| crystal | symmetry | case | theory | migration barrier [eV] |
|---|---|---|---|---|
| LaAgO2 | R-3m | La migration by the vacancy mechanism, charge: 3, path: the easiest | ML-r²SCAN on a learned potential's paths | 1.94 |